Predictions of a model fitted to DFT for materials that may not exist (not calculations):

crystal	space group	system	theory	remark	E(+/0) - E$_{VBM}$ [eV]
Cu$_2$O	Pn-3m, no. 224	Pd substitutional on Cu	ML-DFT-HSE06	further charges may be stable	0.31
LiAsO$_3$	R-3, no. 148	native O interstitial	ML-DFT-HSE06	further charges may be stable	1.85
BaSiN$_2$	Pnma, no. 62	Sb substitutional on Si	ML-DD-RSH-CAM	further charges may be stable	2.93
PtTbSb	F-43m, no. 216	Ge substitutional on Sb	ML-r2SCAN with HSE06 band edges	further charges may be stable; 4f levels left out	0.01